Surrogate-model predictions

compound & symmetry & system & method & remark & E(0/-3) − E_VBM [eV] \\
\hline
monoclinic HfO2 & P21/c & missing Hf atom beside a P atom occupying a Hf site & ML-HSE06 & shallow levels aren't counted & 1.74 \\